Approximate values from a learned model for materials that may not exist (not simulated directly):

| formula | space group | method | G [GPa] |
|---|---|---|---|
| ZrBi4S8 | P-3m1, no. 164 | ML-r2SCAN | 14 |
| TaRh2Cu | P4/mmm, no. 123 | ML-r2SCAN | 113 |
| Y3AgNb2Sb2O12 | P-1, no. 2 | ML-r2SCAN | 51 |
| CaC2O4 | Pmna, no. 53 | ML-r²SCAN+rVV10 | 18 |
| CaBi12BeTe21 | R3, no. 146 | ML-r²SCAN+D4 | 12 |
| LaZn2Al5 | Immm, no. 71 | ML-r2SCAN | 39 |
| La2Yb2Te5 | R-3c | ML-r²SCAN+rVV10 | 22 |
| CoIrP | Pnma, no. 62 | ML-r2SCAN | 82 |
| La7Zn5Co2Pt4 | P321, no. 150 | ML-r2SCAN | 20 |
| Fe3Ni3Zn2 | P4/mmm | ML-r2SCAN | 66 |
| Zn2GeTe4 | I-4 | ML-r2SCAN | 22 |
| Ni3SnC | P3m1, no. 156 | ML-r2SCAN | 61 |
| Ta14AgPtW3 | P2/m, no. 10 | ML-r²SCAN+rVV10 | 81 |
| CaBi2Te4 | R-3m | ML-r²SCAN+rVV10 | 19 |
| Li3Ca3HfTa2Sn3 | P-6m2, no. 187 | ML-r2SCAN | 34 |
| RbNa2Al4Ti6N13 | P3m1 | ML-r²SCAN+rVV10 | 105 |